In place of calculations or measurements, all entries below give a machine-learned model's estimate of what the named method would yield. Some random noise has been added.

With the estimated r2SCAN functional, the interface segregation energy for MoNi4 on Ge(001) with the Al_Ge substitutional defect at the interface (remark: an idealized interface) works out to -1.01 eV.
What does estimated r2SCAN give for the interface segregation energy of a single C atom replacing Ge placed at the amorphous TiZrO4-on-Ge(001) interface (remark: an idealized interface; a learned potential made the glass)? about -1.4 eV.
What does estimated r2SCAN give for the bulk-to-interface segregation energy of the Hf interstitial at the interface of Si(111) with an overlayer of Er5Si3 (remark: an idealized interface)? -2.2 eV.
The estimated r2SCAN value of the segregation energy (final minus initial energy as the dopant leaves the semiconductor interior for the best interface site) for Sb on a host lattice site at the buried interface of NbS-covered Si(001) (remark: an idealized interface) is about -1.4 eV.
Note that the estimated r2SCAN segregation energy (best interface site versus semiconductor bulk, negative values favour pile-up) for substitutional Sb sitting between the Mo2C film and the SiGe(001) surface (remark: an idealized interface) is about -0.72 eV.
Estimated r2SCAN interfacial segregation energy (energy at the preferred interface site, taking the semiconductor interior as zero) for an interface between PtGe2 (CaCl2 type) and Si(110) containing a substitutional S atom (remark: an idealized interface): about -2.6 eV.
Evaluating the best-site segregation energy for vanadium at an interstitial site at the interface that Si(001) forms with Mg (hcp) (remark: an idealized interface) with estimated r2SCAN gives -1.5 eV.
For the segregation energy (best interface site versus semiconductor bulk, negative values favour pile-up) for one In atom in place of a host Si atom where ScCu meets Si(001) (remark: an idealized interface), the estimated r2SCAN value is about -1.08 eV.
Modelling the Ta interstitial at an interface site in the Rh2Si/Si(111) stack (remark: an idealized interface) with estimated r2SCAN, one finds that the interface segregation energy is about -3.0 eV.
Result for an extra Al atom between lattice sites at the interface of amorphous Ta0.6Si0.4O2.3 on Si(001) (remark: an idealized interface; a learned potential made the glass), estimated r2SCAN level, interfacial segregation energy (energy at the preferred interface site, taking the semiconductor interior as zero): -3.7 eV.
Estimated r2SCAN puts the segregation energy (minimum dopant energy over interface sites minus its energy within the semiconductor) for Bi at a site normally held by Si at an interface site in the Zr2Cu/Si(001) stack (remark: an idealized interface) at -1.8 eV.
